Neither calculated nor measured, every value below is a machine-learned model's estimate of what the named method would find. Some random noise has been added.

The pair binding energy for neutral pair from neutral constituents (positive means attraction) for the Ba_Sn–Naᵢ center in α-SnO, according to ML-HSE06, is 0.9 eV.
The binding energy (positive if they attract) (between neutral defects) obtained with ML-HSE06 for the complex formed by a fluorine interstitial and a hafnium interstitial (F(i)–Hf(i)) in wurtzite OZn (P6_3mc) is 4.48 eV.
The ML-r2SCAN functional places the bulk-to-interface transfer energy (dopant energy at the best interface site minus that in the semiconductor) for the Ta interstitial at the Si(001) face beneath a layer of TiAl3 (D022) (remark: an idealized interface) at about -1.89 eV.
The ML-HSE06 association energy for neutral defects (> 0 is attractive) for a Ba–Se defect pair (Ba_Hf–Se_O) in monoclinic hafnium(IV) oxide is 1.9 eV.
The ML-HSE06 complex binding energy (isolated defects minus complex) for neutral pair from neutral constituents for a copper-for-tungsten substitution adjacent to a germanium-for-tungsten substitution in 2H-tungsten diselenide (#194) is 1.0 eV.
Based on ML-r2SCAN, the interfacial work of separation (both surfaces relaxed, impurity retained by the one that binds it more strongly) for MgO(001) (rock salt structure) covered first with 11.4 atoms of O per square nanometre and then with Y(0001) (remark: not checked against measurements) is estimated at 0.6 J/m².
For the segregation energy per atom (most stable interface position minus a position inside the semiconductor) of the Au interstitial at the interface of Si(111) with an overlayer of Yb3Ge5 (remark: an idealized interface), ML-r2SCAN yields -2.1 eV.
Property: binding energy (positive if they attract) (between neutral defects); system: Nb on Ga's site next to interstitial Fe in zinc-blende GaAs (F-43m); ML-HSE06 value: 1.3 eV.
The short answer is that the ML-HSE06 pair binding energy (energy released on pairing) for neutral defects for a complex of Ru substituting for Al and an interstitial Ag atom in aluminum arsenide is 1.10 eV.
At the ML-HSE06 level, the association energy (neutral pair from neutral constituents, energy released on pairing) for Sb on N's site next to Y on Si's site in beta-Si3N4 (P63/m) is about 3.39 eV.
For a system consisting of one F atom in an interstitial position at the junction of Ca and SiGe(001) (remark: an idealized interface), the ML-r2SCAN interfacial dopant segregation energy is about -4.0 eV.
